Estimates, from a fitted model

compound | ML-estimated volume per atom [Å³]
Sr3Ir(CN)3 | 18.62
SiSbO2NF2 | 15.48
Ba3Cr4P6O24 | 12.97
Sr5Si3H | 28.6
Ba0.5Sr0.5Ti0.9Zr0.1O3 | 12.53
B0.6Al0.4 | 9.50
TiRuO4 | 10.54
Co5SnB2O10 | 10.30